These calculated values have been blurred a little, so none is exact.

In this work, the pairing energy (energy released on pairing) for Al_La[0] + N_O[+4] → (Al_La–N_O)[+4] for the N–Al complex (N_O–Al_La) in A-lanthanum sesquioxide (remark: N_O(+4) may not be converged) at the approximate PBE0 level is about 1.61 eV.
Property: pairing energy (energy released on pairing) for neutral defects; system: the C–Al complex (C_Si–Al_Si) in 4H-carborundum; approximate HSE06 value: 0.20 eV.
Using approximate r²SCAN+rVV10, we find that the W_sep for Ca3Ti2O7(100) (Cmc21) deposited on copper(I) bromide (100) (F-43m) is about 0.25 J m⁻².
Note that the approximate HSE06 + SOC barrier height for holes going from InAs0.5P0.5 to InP for the InAsP (P fraction 0.5)/indium phosphide heterojunction (substrate: InP(001)) is 0.24 eV.
Within the approximate HSE06 approximation, the energy barrier for migration within the (-1 0 2) plane for interstitial Na diffusion in monoclinic zirconium(IV) oxide (P21/c, +1 charge state) takes the value 2.86 eV.
With exchange and correlation described by approximate HSE06, the E_CBM - E(+6/+4) for the C–C complex (C_O–C_O) in corundum (aluminum(III) oxide) (remark: C_O–C_O(+6) may not be converged; C_O–C_O(+4) may not be converged; the host may rearrange around C_O–C_O(+4); a level of C_O–C_O may be missing) is about 7.52 eV.
